- tetragonal LiC8H16Te4Br (I4): ML-HSE06 hybrid DFT estimated band-gap energy 2.8 eV
- rhombohedral Cr1 F6 Ga1 (R-3): ML-HSE06 hybrid DFT estimated band-gap energy 5.6 eV
- monoclinic ordered Si0.25Ge0.75As2Se7 (P21/c): ML-HSE06 hybrid DFT estimated band-gap energy 2.0 eV
- Co(Sc10Cu8S2)(Sc2O4) (C2): ML-HSE06 hybrid DFT estimated band-gap energy 0.0 eV
- monoclinic YFe2Cr2O8(OH)·H2O (Cm): ML-HSE06 hybrid DFT estimated band-gap energy 2.1 eV
- trigonal Cs1 F6 Hg1 Na1 (P312): ML-HSE06 hybrid DFT estimated band-gap energy 2.5 eV
- orthorhombic Ca1 O4 Sn1 Zn1 (Imma): ML-DD-r2SCANH with spin-orbit coupling estimated band-gap energy 4.7 eV
- layered perovskite rubidium tetrafluoromanganate(II): ML-HSE06 hybrid DFT estimated band-gap energy 4.9 eV
- Hf3TeO8 (P21/c): ML-DD-RSH-CAM with spin-orbit coupling estimated band-gap energy 4.9 eV
- CaSn(CO3)2 (P21212): ML-G0W0 with spin-orbit coupling estimated band-gap energy 6.3 eV
- monoclinic ordered SrZnTe0.5S1.5 (C2): ML-HSE06 hybrid DFT estimated band-gap energy 2.8 eV
- triclinic Li8 O12 Pb2 Sb1 Tl1 (P-1): ML-G0W0 with spin-orbit coupling estimated band-gap energy 3.2 eV
- monoclinic In3 Sc1 Se6 Y2 (C2/m): ML-HSE06 hybrid DFT estimated band-gap energy 0.8 eV
- rhombohedral As1 Cs1 O8 Sc3 Y1 (R-3): an ML model of an optimally tuned hybrid with spin-orbit coupling estimated band-gap energy 5.3 eV
- rhombohedral Ba2 Co2 Mg1 Mo2 Np2 O14 (R3m): ML-HSE06 hybrid DFT estimated band-gap energy 1.8 eV
- monoclinic calcium sulfite (P21/c): ML-HSE06 hybrid DFT estimated band-gap energy 6.4 eV